Estimates, from a fitted model

Columns: ML-estimated direct band gap [eV]; ML-estimated Debye θ [K]; ML-estimated bulk modulus [GPa]; ML-estimated band gap energy [electron volts]
Cs2AgBiI4.8Br1.2, 2.07 120 19 1.99
R-3 Ba2NbAlO6, 4.26 513 160 3.88
ErFeAgSe3 (erbium iron silver selenide), 1.08 199 56 1.03
SnS3 (tin sulfide), 2.31 239 28 1.96
La1.27Bi0.73S3, 1.77 255 61 1.32